Surrogate-model predictions

We ran ML-estimated r²SCAN on interstitial In (Inᵢ) diffusion in wurtzite BeO (P6₃mc) (singly positive) and found that its migration barrier is 1.08 eV.

When the Si_Hf–Cᵢ center in HfZrO₄ (Pc) (atomically ordered alloy) is calculated with ML-estimated HSE06, the binding energy (positive if they attract) (Fermi level at the host's own trapped hole's level) is 1.52 eV.

When the Ca_Zn–Y_Zn center in InGaZnO₄ (P2/m) (atomically ordered alloy) is calculated with estimated HSE06, the binding energy (positive if they attract) (Ca_Zn(0) + Y_Zn(+1) → Ca_Zn–Y_Zn(+1)) is 0.07 eV.

We ran surrogate HSE06 on interstitial Si (Siᵢ) diffusion in tetragonal ZrO₂ (P4₂/nmc) (doubly positive) and found that its migration barrier is 1.73 eV.

When F on O's site next to interstitial Ni in alpha-Al2O3 (R-3c) is calculated with ML-estimated HSE06, the binding energy (positive if they attract) (Fermi level at mid-gap) is 0 eV.

When the Br_N–Hᵢ center in beta-Si₃N₄ is calculated with estimated HSE06, the binding energy (positive if they attract) (between neutral defects) is 2 eV.

When interstitial Ta (Taᵢ) diffusion in 3C-SiC (F4̄3m) (net charge +5) is calculated with estimated r²SCAN, the migration barrier is 3.07 eV.

We ran ML-predicted HSE06 on the Mg_Si–Liᵢ center in diamond cubic Si (Fd3̄m) (remark: shallow levels aren't counted) and found that its transition level above valence band (+1/0) is 0.12 eV.

We ran surrogate HSE06 on the Se–vacancy pair moving on the O sublattice in bixbyite Y₂O₃ (Ia3̄) (net charge 0) and found that its migration barrier is 2.9 eV.

When the Li_Al–Crᵢ center in wurtzite AlN (P6₃mc) is calculated with ML-estimated HSE06 (remark: shallow levels aren't counted), the transition level above valence band (+2/+1) is 0.94 eV.

When Lu on Ge's site next to a vacancy of O in rutile GeO2 (P42/mnm) is calculated with ML-estimated HSE06, the binding energy (positive if they attract) (Lu_Ge(-1) + v_O(0) → Lu_Ge–v_O(-1)) is 0.6 eV.

We ran ML-estimated HSE06 on the C_As–Ti_Ga center in zinc-blende GaAs (F4̄3m) and found that its binding energy (positive if they attract) (C_As(-1) + Ti_Ga(+1) → C_As–Ti_Ga(0)) is 0.37 eV.

We ran estimated HSE06 on the Sn_W–Zr_W center in 2H-WSe₂ (P6₃/mmc) and found that its binding energy (positive if they attract) (Fermi level at mid-gap) is -0.29 eV.

When the Br–vacancy pair moving on the O sublattice in tetragonal SnO (P4/nmm) (triply positive) is calculated with ML-predicted HSE06, the migration barrier is 1.58 eV.

When the F_N–S_N center in wurtzite GaN is calculated with ML-HSE06, the binding energy (positive if they attract) (Fermi level at mid-gap) is -0.79 eV.

When interstitial Ru (Ruᵢ) diffusion in diamond-cubic Ge (Fd3̄m) (net charge 0) is calculated with surrogate r²SCAN, the migration barrier is 0.74 eV.

We ran estimated HSE06 on Ag on Ti's site next to Ag on Ti's site in rutile TiO2 (P42/mnm) and found that its binding energy (positive if they attract) (Ag_Ti(0) + Ag_Ti(0) → Ag_Ti–Ag_Ti(0)) is 0.53 eV.

When B on C's site next to interstitial vanadium (V, which isn't a vacancy) in C (Fd-3m) is calculated with ML-predicted HSE06 (remark: shallow levels aren't counted), the transition level above valence band (0/-1) is 4.86 eV.

When the C_O–Sr_In center in bixbyite In₂O₃ is calculated with estimated HSE06, the binding energy (positive if they attract) (Fermi level at the host's own trapped hole's level) is 2.21 eV.

We ran estimated HSE06 on Ca on Ga's site next to Sb on Ga's site in β-Ga2O3 (C2/m) (remark: shallow levels aren't counted) and found that its transition level above valence band (+1/-1) is 3.78 eV.

We ran estimated HSE06 on a vacancy of Zn next to interstitial vanadium (V, which isn't a vacancy) in wurtzite ZnO (P63mc) (remark: shallow levels aren't counted) and found that its transition level above valence band (+2/+1) is 0.2 eV.

When the C_O–Fe_Hf center in ferroelectric orthorhombic HfO₂ is calculated with estimated HSE06, the binding energy (positive if they attract) (C_O(+2) + Fe_Hf(-1) → C_O–Fe_Hf(+1)) is 2.4 eV.

When the C_P–La_In center in zinc-blende InP is calculated with ML-HSE06 (remark: shallow levels aren't counted), the transition level above valence band (0/-1) is 0.13 eV.

We ran surrogate HSE06 on the Li_Si–Sn_Si center in alpha-quartz SiO₂ (P3₂21) (remark: shallow levels aren't counted) and found that its transition level above valence band (-2/-3) is 4.32 eV.

We ran surrogate HSE06 on the Mg_Si–Sr_Hf center in hafnon (HfSiO₄) and found that its binding energy (positive if they attract) (Mg_Si(0) + Sr_Hf(0) → Mg_Si–Sr_Hf(0)) is 1.45 eV.

When the S_N–W_B center in h-BN is calculated with estimated HSE06 (remark: shallow levels aren't counted), the transition level above valence band (+3/+2) is 0.92 eV.

We ran estimated HSE06 on a vanadium-on-Si substitution next to a native Ge interstitial in zinc-blende SiGe (F4̄3m) (atomically ordered alloy) and found that its binding energy (positive if they attract) (vanadium_Si(-1) + Ge_i(0) → vanadium_Si–Ge_i(-1)) is 0.98 eV.

We ran surrogate r²SCAN on the Nb–vacancy pair moving on the Zr sublattice in rock-salt ZrN (Fm3̄m) and found that its migration barrier is 4.43 eV.

When the In–vacancy pair moving on the Si sublattice in fluorite-type NiSi₂ (Fm3̄m) is calculated with estimated r²SCAN, the migration barrier is 2.05 eV.

When Ba on Ce's site next to Ga on Ce's site in ceria (CeO2) (Fm-3m) is calculated with ML-predicted HSE06 (remark: shallow levels aren't counted), the transition level above valence band (-1/-2) is 1.38 eV.

When the As_Al–Fe_Al center in rhombohedral LaAlO₃ (R3̄c) is calculated with estimated HSE06, the binding energy (positive if they attract) (As_Al(0) + Fe_Al(-1) → As_Al–Fe_Al(-1)) is 0.15 eV.